Rough figures, taken from calculations and perturbed at random.

Approximate r2SCAN+rVV10 with HSE06 band edges conduction offset (film less substrate) for P-1 HfZrO4(110) [baddeleyite (110)] on P42/mnm MgF2(101): -1.07 eV.
Modelling the Al0.25Ga0.75As/GaAs(001) interface with approximate HSE, one finds that the valence band offset (Al0.25Ga0.75As less GaAs) is about 0.01 eV.
The predicted work of separation for double-layer CdI2O6, using approximate r2SCAN+rVV10, is about 0.81 J/m².
The predicted segregation energy per defect for a Σ5(310) tungsten grain boundary with hydrogen segregated to interstitial site 1 in a 2-fold supercell, using approximate r2SCAN (Ansatz, relaxing), is about -0.8 eV.
Q: What is the approximate r²SCAN segregation energy at the deepest site for Ba in Ta at 700 K? A: -1.71 eV.
In this work, the metastable transition level above valence band (0/-1) for the Sr_La–V_La complex in A-La2O3 (remark: the host may rearrange around Sr_La–v_La(0)) at the approximate HSE level is 0.9 eV.
In this work, the transition level above valence band (+2/0) for the Cl_C–N_i complex in 4H-SiC (remark: Cl_C–N_i(+2) is lower with its parts further apart) at the approximate r²SCAN level is about 1.43 eV.
Our approximate HSE06 with spin–orbit coupling estimate of the electron barrier from the first layer into the second for Si0.625Ge0.375/Si0.09375Ge0.90625 on Ge(001) is about 0.44 eV.
